Output of a DFT surrogate for known or invented materials.

Calculations on the (100) face of rubidium nickel selenide (Rb₂NiSe₃) in P1̄ with ML-r2SCAN+rVV10 yield an IP of 3.8 eV.
With ML-r2SCAN+U, we obtain for the NiSeO₄ (021) surface in Pnma an IP of 8.2 eV.
With ML-r2SCAN, we obtain for the (100) surface of Na3Sr3Sc3BeAs6O25 in P21 an IP of 6.6 eV.
With ML-r2SCAN+rVV10, we obtain for the Ca₂SiO₄ (111) surface in Pnma an IP of 4.5 eV.
Calculations on the RbAlSiO₄ (101̄0) surface in P31c with ML-r2SCAN+rVV10 yield an IP of 5.0 eV.
Calculations on the (001) face of copper iron gallium sulfide (Cu₂FeGaS₄) in P222₁ with ML-r2SCAN+rVV10 yield an IP of 5.6 eV.
Calculations on the (010) surface of Ra5Ta4Nb2Sn2O22 in Cmc21 with ML-r2SCAN+rVV10 yield an IP of 4.8 eV.
With ML-r2SCAN, we obtain for the AgAsS₂ (001) surface in P2₁/m an IP of 5.2 eV.